compound	theory	remark	n-SBH [eV]
Zr₂Cu/Ge (111) Schottky junction	ML-r2SCAN with HSE06 band edges	this method failed a lab check	0.5
YGe/ZnO (0001̄) Schottky junction	ML-r2SCAN with HSE06 band edges	this method failed a lab check	0.0
MoP/c-BN (110) Schottky junction	ML-r2SCAN with HSE06 band edges	this method failed a lab check	3.1
IrSi/AlN (101̄0) Schottky junction	ML-r2SCAN with HSE06 band edges	this method failed a lab check	2.6